# Estimates from a network trained on simulations

Calculations on a (001) slab of EuCo2C2 in P4/mmm with ML-RPBE yield a ΔE_N (RPBE) of -0.19 eV.
With an ML model of a learned potential, we obtain for melt-quenched amorphous La0.35Al0.33Si0.32O1.66 a specific mass of 4.09 g/cm3.
Calculations on ThZrInAgTe8 in P6_3 with ML-DD-r²SCANH with spin-orbit coupling yield a predicted energy band gap of 0.82 eV.
Calculations on the La3Au–Al2O3 interface, with 2 interfacial O atoms per nm² with ML-r²SCAN (remark: a learned potential made the glass; this method failed a lab check) yield an effective metal work function of 3.29 eV.
Calculations on a (100) slab of face-centered cubic Zn with ML-r²SCAN yield a vacuum work function of 4.20 eV.
Calculations on manganese vacancy diffusion in MnNi2Fe(PO4)3 in Imma (ion charge: 2, path: the easiest) with ML-r²SCAN+U on a learned potential's paths yield a diffusion energy barrier of 1.22 eV.
With an ML model of the study of adsorption in HSE06+D4 (starting from r²SCAN's structures), we obtain for a (001) slab of Th4ZrPt4 in I4/m an adsorption energy ΔE_N calculated with HSE06+D4 of -2.46 eV.
With ML-r²SCAN, we obtain for amorphous Si56Sc44 oxide (remark: a learned potential made the glass) a predicted band gap including tail states of 4.30 eV.